## Ta2Fe4AlSi (space group P4/mmm)
ML-r2SCAN results
states at the Fermi level: 0.298 per eV per atom

## Mg3Nb2O8 (space group R-3m), Nb on Mg's site, in the growth that favours it most
ML-r2SCAN with HSE06 band edges results
remark: further charges may be stable
formation energy with Fermi level at valence band top (charge +1): -2.01 eV

## tetragonal CoIr2Rh (space group #139)
ML-r2SCAN results
daylight through a 10 nm film: 8.9 %

## MgOGa (space group Pnma)
ML-r2SCAN results
daylight through a 10 nm film: 37.6 %